Machine-learning estimates, not calculations

wurtzite AlN (#186), O-Nb pair (O_N–Nb_Al); ML-HSE06 (remark: shallow levels aren't counted); acceptor ionization energy (0/−): 4.58 eV
3C-SiC (F-43m), As on C's site next to P on Si's site; ML-estimated HSE06; E_bind for EF = Ev + Eg/2 (energy released on pairing): -0.46 eV
rutile TiO2, Li-Ag pair (Li_Ti–Ag_Ti); surrogate HSE06; E_bind for Ag_Ti^{•} + Li_Ti′ → (Ag_Ti-Li_Ti)^{×} (energy released on pairing): 0.66 eV
h-BN (P63/mmc), O on N's site next to interstitial Cu; estimated HSE06; E_bind for O_N^{•} + Cu_i^{×} → (O_N-Cu_i)^{•} (energy released on pairing): 0.42 eV
HfO2 (#29), Ni-N pair (Ni_i–N_i); surrogate HSE06; E_bind for Fermi level at the host's own trapped hole's level (energy released on pairing): -2.84 eV
HfZrO4 (#7), W-Ge pair (W_Zr–Ge_Hf), an ordered alloy; ML-HSE06; E_bind for Ge_Hf^{×} + W_Zr^{•} → (Ge_Hf-W_Zr)^{•} (energy released on pairing): 0.28 eV
zinc-blende InP (F-43m), interstitial C next to interstitial H; surrogate HSE06; E_bind for EF = Ev + Eg/2 (energy released on pairing): 1.4 eV
fcc Pt, migration of the He interstitial; ML-predicted r2SCAN; migration barrier: 0.55 eV
hexagonal La2O3 (#164), Co-Ta pair (Co_i–Ta_La); surrogate HSE06 (remark: shallow levels aren't counted); (2+/+) charge transition level below the CBM: 1.17 eV
theta-Al2O3, Nb-La pair (Nb_Al–La_Al); estimated HSE06; E_bind for La_Al^{×} + Nb_Al^{•} → (La_Al-Nb_Al)^{•} (energy released on pairing): 0.22 eV
InGaZnO4 (#10), indium divacancy (V_In–V_In), an ordered alloy; ML-HSE06; E_bind for neutral pair from neutral constituents (energy released on pairing): 1.3 eV
quartz (SiO2) (#154), Y-N pair (Y_Si–N_O); ML-estimated HSE06; E_bind for N_O^{•} + Y_Si^{•} → (N_O-Y_Si)^{••} (energy released on pairing): 2.82 eV